Properties predicted by machine learning for materials that may not exist (not first-principles results):

Task: estimate the ML-r2SCANh result for CuV2O6 (C2/m) (remark: without LO-TO splitting).
Answer: highest-frequency Γ mode without LO–TO splitting 954 cm-1